ML-HSE06 predicts that a neutral Y vacancy in Y2IrGe2 in C2/m (Y-rich) has a formation enthalpy of 3.74 eV. ML-r2SCAN with HSE06 band edges gives a substitutional tungsten impurity at the bismuth site in BiO6ScSr2 in P21/c (at the allowed chemical potentials that minimize its formation energy) (remark: further charges may be stable) a formation energy with the Fermi level at midgap of -0.28 eV. ML-r2SCAN predicts that the Cu2Te3U (001) surface in P-4m2 has an IP of 4.90 eV. ML-r2SCAN predicts that BBaKO8P2 in Cc has a modulus of rigidity of 28.5 GPa.